A fitted model's guesses for known or invented materials:

Task: estimate the ML-DFT (r2SCAN) result for an Al4Ga2AuLa(110) slab (space group #123).
Answer: vacuum work function 4.0 eV